Estimates, from a fitted model

compound | ML-estimated band gap energy [eV]
Ga₀.₉Cd₀.₀₇Sb₀.₉₃Te₀.₁ 0.74
Tl0.3Rb0.7Cr5S8 1.0
BaV2SO8 1.9
RbBa₂Nb₃O₁₀ (rubidium barium niobium oxide) 3.3
Bi3Sb6C2Cl7O14 3.2
CuPbO₃ (copper lead oxide) 1.6
Al2Se2.82S0.18 3.2
As2 O6 Sn1 Tl2 2.9
Ba₂YAg₅Se₆ (barium yttrium silver selenide) 1.5
As1 Rb1 S2 2.4
Ba₃Sm₁.₉₆In₀.₀₄As₄S₁₆ 2.5
Ba1 Pb2 S5 1.7
WS₁.₈O₀.₂ 2.0
ZnO0.6S0.4 2.9
B4 Er1 Ga3 O12 6.1
AlS (aluminum sulfide) 2.6
Tb1.2Ho1.8Mg0.5SiS7 (P63) 2.6
ZnY2O2S2 3.6
BePt₂Se₅ (beryllium platinum selenide) 1.1
Ba₀.₉Sr₀.₁GeO₃ 4.8
K₁.₉₄Rb₀.₀₆Hg₃Sn₂S₈ 2.4
InGa₄Te₃ (indium gallium telluride) 0.9
As2 Be1 Si1 1.7
B4 Co3 Gd1 O12 3.0